Estimated by a model fitted to DFT

formula & symmetry & case & theory & migration barrier [eV] \\
\hline
3C-carborundum & F-43m & interstitial N diffusion, -2 charge state & ML-r2SCAN & 2.15 \\
bulk 2H-tungsten(IV) selenide & P6$_{3}$/mmc & interstitial Sb diffusion, +1 charge state & estimated r2SCAN & 1.15 \\
CdTe & F-43m & Si migration by the interstitial mechanism, zinc-blende, charge +4 & surrogate HSE06 & 1.4 \\
fluorite-type calcium difluoride & Fm-3m & interstitial Pd diffusion, neutral & estimated r2SCAN & 0.77 \\
zinc-blende ZnSe & F-43m & interstitial Mn diffusion, +3 charge state & surrogate HSE06 & 0.86 \\
bcc wolfram & Im-3m & vacancy-mediated Cd diffusion on the W sublattice & estimated r2SCAN & 2.1 \\
zinc-blende ZnS & F-43m & vacancy-mediated Ni diffusion on the Zn sublattice, neutral & surrogate r2SCAN & 1.51 \\
TiN & Fm-3m & Na migration by the vacancy mechanism, rock-salt, on N's site, paired with a vacancy of N & ML-r2SCAN & 3.59 \\
diamond-cubic germanium & Fd-3m & vacancy-mediated Pd diffusion on the Ge sublattice, -2 charge state & ML-estimated r2SCAN & 1.08 \\
YF3 & Pnma & Ge migration by the interstitial mechanism, orthorhombic, charge 0 & estimated r2SCAN & 0.72 \\
ZrSiO4 & I41/amd & S migration by the interstitial mechanism, zircon-type, charge +2 & ML-r2SCAN & 1.38 \\
zinc-blende aluminium arsenide & F-43m & vacancy-mediated Ca diffusion on the Al sublattice, -4 charge state & estimated HSE06 & 2.16 \\
C54 titanium disilicide & Fddd & vacancy-mediated Nb diffusion on the Si sublattice & ML-estimated r2SCAN & 1.63 \\
tetragonal tin(II) oxide & P4/nmm & interstitial S diffusion, +2 charge state & surrogate HSE06 & 1.16 \\
zinc-blende gallium(III) antimonide & F-43m & vacancy-mediated Ag diffusion on the Ga sublattice, -1 charge state & estimated HSE06 & 1.7 \\
ZnO & P63mc & Ti migration by the vacancy mechanism, wurtzite, on Zn's site, paired with a vacancy of Zn, charge -2 & ML-predicted r2SCAN & 1.38 \\